Predictions of a model fitted to DFT for materials that may not exist

* BaAl<sub>2</sub>O<sub>4</sub> (barium aluminate) (space group P2<sub>1</sub>/m, #11), O interstitial: ML-r2SCAN with HSE06 band edges (remark: further charges may be stable) transition level above valence band (+1/0) 0.75 eV
* a-Zr<sub>0.6</sub>Al<sub>0.4</sub>O<sub>1.8</sub>/SiGe: ML-r2SCAN with hybrid band edges (remark: a learned potential made the glass; this method failed a lab check) electron barrier 1.78 eV
* Se<sub>2</sub>S (space group P2/c, #13), S vacancy: ML-r2SCAN+rVV10 with HSE06 band edges (remark: further charges may be stable) transition level above valence band (+1/0) 0.07 eV
* single-layer GeS supported on 1T-TaSe<sub>2</sub>: ML-r2SCAN+rVV10 unrelaxed work of separation 0.32 J/m²